Estimates, from a fitted model

# ML-estimated Young's modulus [GPa]; ML-estimated melting point [K]; ML-estimated Debye θ [kelvin]
YbHfZrTiVC5: 330, 2652, 539
FeHo2TaO7: 210, 2103, 437
RbBaPS4: 27, 1164, 197
Ta4As3: 200, 2103, 298
Ti7V3C7O3: 390, 2612, 812
Nb6.22Fe6.78: 230, 1802, 405
Cr3HgN: 250, 1478, 417
calcium hafnium sulfide: 100, 1739, 314
Nb0.03Hf0.97C0.96: 440, 4109, 563
Pd6In5: 110, 1320, 242
Yb2Te3: 53, 1602, 167
Ta0.55V0.45C: 500, 3273, 679
BaSm6Te10: 66, 1752, 196
Tm2Si2.93Ni0.651Pd0.279: 160, 1750, 378
NbSi0.087C0.783: 390, 2854, 613
V2CuSi: 220, 1720, 478